HfNF (R-3m)
functional: ML-r2SCAN+rVV10
dE_g/dP: 2 meV/GPa

La2Zn2I (P-6m2)
functional: ML-r2SCAN+rVV10
solar-weighted absorptance of an optically thick sample: 50.8 %

CaIn2S4 (calcium indium sulfide) (Cmcm)
functional: ML-r2SCAN shifted to the HSE06 gap
ideal solar cell efficiency for a 0.5 μm thick absorber with direct absorption only: 19.5 %

Au8In2Ge (Immm)
functional: ML-r²SCAN
cohesive energy Ec including the spin-orbit interaction: 3.40 eV/atom

Ni3B contact on GaN(000-1)
functional: ML-r2SCAN with HSE06 band edges
remark: this method failed a lab check
p-type SBH: 2.31 eV

LaF3 (lanthanum(III) fluoride) (R-3c)
functional: ML-r2SCAN shifted to the HSE06 gap
absorption threshold for vertical transitions at α = 1 μm⁻¹: 9.27 eV

RbMnIn2Br5 (I4/mcm)
functional: ML-r2SCAN+U+rVV10
Curie–Weiss temperature: -21 K

Ni5Au (Pmc21)
functional: ML-r²SCAN
magnitude of the spin polarisation of the Fermi-level density of states: 75.5 %

Na2SrGa2Si2 (Immm)
functional: ML-r²SCAN
shear sound velocity: 2.96 km s⁻¹

GdPdTe (P63/mmc)
functional: ML-r2SCAN+rVV10
C11: 146 GPa

Sc4IrPd2Al (R-3m)
functional: ML-r²SCAN
smallest principal Drude plasma energy ħω_p: 3.56 eV

Rb4AuI3 (C2/m)
functional: ML-r2SCAN+rVV10
effective hole mass for density of states calculations: 8.8 mₑ

Zr3Cu2Zn2As4 (P4/nmm)
functional: ML-r²SCAN
ħω_p,min: 2.16 eV

YScO (P-62m)
functional: ML-r²SCAN
interband contribution to ε2 at 3 eV: 6.57

SrMgNi2As2 (P-3m1)
functional: ML-r²SCAN
C33: 129 GPa

Y8Ge3AsTe4 (R-3m)
functional: ML-r2SCAN+rVV10
smallest principal Drude plasma energy ħω_p: 2.64 eV

Cs20Hf3Ti2O20 (P1)
functional: ML-r2SCAN shifted to the HSE06 gap
absorption threshold for vertical transitions at α = 1 μm⁻¹: 4.14 eV

MgV4Ir5 (P42/m)
functional: ML-r²SCAN
R at λ = 650 nm: 60.8 %

Ca2ZnSi2O7 (P-421m)
functional: ML-r2SCAN+rVV10
cohesive energy (E_coh): 5.98 eV/atom

IrCuAl2 (P4/mmm)
functional: ML-r²SCAN
R at λ = 450 nm: 43.2 %

SrAl2Si2Ni6Sn (Fm-3m)
functional: ML-r²SCAN
R at λ = 633 nm: 52.9 %

HfSc12Nb3Pd40 (I4/mmm)
functional: ML-r²SCAN
R at λ = 550 nm: 56.0 %

Rb3Nd(AsO4)2 (P-3m1)
functional: ML-r2SCAN shifted to the HSE06 gap
long-wavelength refractive-index anisotropy: 0.0229

Ta5As3 (I4/mcm)
functional: ML-r²SCAN
high-frequency edge of the phonon DOS: 279 cm-1

Ba4SnN4 (P-1)
functional: ML-r²SCAN
cohesive energy Ec including the spin-orbit interaction: 3.96 eV/atom

Ba3Fe3Cu2Si2Ge4Pd (Pmm2)
functional: ML-r²SCAN
interband contribution to ε2 at 2 eV: 15.1

Pmmn Cu3Sn(001)/I-42d ZnSiAs2(101)
functional: ML-r2SCAN+rVV10
d_min (film–substrate): 2.37 angstrom

MgZn2O3 (P-1)
functional: ML-r2SCAN+rVV10
predicted dE_g^dir/d ln V: -2.28 eV

KNiUSe3 (Cmcm)
functional: ML-r2SCAN+rVV10
interband contribution to ε2 at 2 eV: 5.54

FrTl2GeF7 (P4/mbm)
functional: ML-r2SCAN shifted to the HSE06 gap
refractive index along the c axis at 589 nm: 1.69

Sc2Y6Sn (P-3m1)
functional: ML-r²SCAN
DOS(EF) (with SOC): 0.80 per eV per atom

C18H24CuN6O6 (P-1)
functional: ML-r2SCAN+rVV10 shifted to the HSE06 gap
direct contribution to the absorption coefficient at 589 nm: 0.0 per μm